ML-r²SCAN with HSE06 band edges predicts that Rh(Se) in CdB₄P₄Se (#160) (at the chemical potential limit most favorable to the defect) (remark: further charges may be stable) has a ΔH_f (E_F = E_VBM + E_g/2) of 1.9 eV. ML-r²SCAN with HSE06 band edges gives C(O) in α-B₆O (at the chemical potential limit most favorable to the defect) (remark: further charges may be stable) a ΔH_f (E_F = E_VBM + E_g/2) of 0.3 eV. an ML model of the study of a defect (r²SCAN+rVV10, against HSE06's band edges) predicts that Znᵢ in Ag₂HgGeTeS₃ (#8) (remark: further charges may be stable) has an E_form (mid-gap Fermi level, growth conditions favoring the defect) of 1.4 eV. an ML model of the study of a defect (r²SCAN+rVV10, against HSE06's band edges) gives As(S) in Ba₂InUS₆ (#14) (remark: further charges may be stable) an E_form (mid-gap Fermi level, growth conditions favoring the defect) of 1.6 eV. ML-r²SCAN with HSE06 band edges predicts that F(O) in high-temperature monoclinic BiPO₄ (at the chemical potential limit most favorable to the defect) (remark: further charges may be stable) has a ΔH_f (E_F = E_VBM + E_g/2) of 0.2 eV. ML-r²SCAN with HSE06 band edges gives Ga(S) in Sn₂Se₃S (#166) (at the chemical potential limit most favorable to the defect) (remark: further charges may be stable) a ΔH_f (E_F = E_VBM + E_g/2) of 1.0 eV. ML-r²SCAN with HSE06 band edges predicts that Au on Na's site in Cs2NaAu3F12 (R-3m) (in the growth that favours it most) (remark: further charges may be stable) has a ΔH_f (E_F = E_VBM + E_g/2) of 0.7 eV. ML-r²SCAN with HSE06 band edges gives V(O) in BeSeO₄·H₂O (#15) (at the chemical potential limit most favorable to the defect) (remark: further charges may be stable) a ΔH_f (E_F = E_VBM + E_g/2) of 1.1 eV.